Predictions of a model fitted to DFT for real and hypothetical materials (not first-principles results)

BaAu3GaS4 in #142, vacancy-mediated Ga self-diffusion, ion charge: 2, path: the easiest / ML-r2SCAN+rVV10 on a learned potential's paths / migration barrier 1.6 eV